Calculated results with some random noise added

Calculations on the Sc–vacancy complex (Sc<sub>Al</sub>–V<sub>Al</sub>) in wurtzite aluminium nitride with approximate DFT-HSE06 (remark: Sc_Al–v_Al can rearrange into a lower defect) yield a (+/0) thermodynamic transition level above the valence band edge of 1.73 eV.

Calculations on the Hf–N complex (Hf<sub>Ge</sub>–N<sub>O</sub>) in alpha-quartz germanium(IV) oxide (P3<sub>1</sub>21, no. 152) with approximate DFT-HSE06 yield a (+/0) thermodynamic transition level above the valence band edge of 2.45 eV.